ML-r2SCAN gives non-crystalline 33.3Ta2O5·48HfO2·18.7SiO2 (remark: a learned potential made the glass) a static dielectric constant of 15.
ML-r2SCAN predicts that C2SbSc4Te (P-6m2, hexagonal) has a shear modulus of 66 GPa.
ML-HSE06 predicts that Ge2PdSr (Pnma, orthorhombic) has an estimated band gap of 0.0 eV.
an ML model of the study of a defect (r²SCAN, against HSE06's band edges) predicts that the point defect Pb_K in As2CdGeK (P-1, triclinic) (remark: further charges may be stable) has a defect's formation energy in mid-gap, under the growth that favours it of 0.6 eV.